Machine-learning estimates, not calculations

[ML-HSE06] bixbyite In2O3, tin replacing an indium atom beside copper in place of one indium atom: binding energy when E_F lies at the host's own trapped hole's level = -0.2 eV
[estimated HSE06] monoclinic HfO2, substitutional Lu on the Hf site as a nearest neighbour of N substituting for O: complex binding energy for total charge -2 = -0.42 eV
[ML-HSE06] cassiterite (SnO2), Zr on the Sn sublattice immediately neighbouring the Zn_Sn substitutional defect: defect-pair binding energy for Zn_Sn(-2) + Zr_Sn(0) → Zn_Sn–Zr_Sn(-2) = 0.33 eV
[ML-HSE06] zinc-blende ZnSe (space group F-43m), N_Se-P_Zn complex: binding energy (positive if they attract) (N_Se(-1) + P_Zn(-1) → N_Se–P_Zn(-2)) = -0.03 eV